Surrogate-model predictions

Crystal  Symmetry  System  Theory  Remark  Result
monoclinic hafnium dioxide  No. 14  indium diffusing interstitially, 1+ charge state  ML-estimated hybrid DFT (HSE06)  -  migration barrier 2.25 eV
beta-gallia  No. 12  manganese–phosphorus complex (Mn<sub>Ga</sub>–P<sub>O</sub>)  surrogate hybrid DFT (HSE06)  shallow levels aren't counted  transition level ε(4+/3+) measured from the VBM 1.72 eV